{"formula": "CaGeN2", "sg": "C2/m", "case": "N on Ge's site", "xc": "ML-HSE06", "remark": "further charges may be stable", "E(1+/0) - E_VBM [eV]": 1.79}
{"formula": "tetragonal Ga2MgSiN4", "sg": "I-42m", "case": "vanadium replacing Mg", "xc": "ML-r2SCAN with HSE06 band edges", "remark": "further charges may be stable", "E(1+/0) - E_VBM [eV]": 3.35}
{"formula": "double perovskite NbDySr2O6", "case": "F replacing O", "xc": "ML-r2SCAN with HSE06 band edges", "remark": "further charges may be stable; 4f levels left out", "E(1+/0) - E_VBM [eV]": 4.32}
{"formula": "1:2 ordered perovskite Nb2MgBa3O9", "case": "F replacing O", "xc": "ML-r2SCAN with HSE06 band edges", "remark": "further charges may be stable", "E(1+/0) - E_VBM [eV]": 3.91}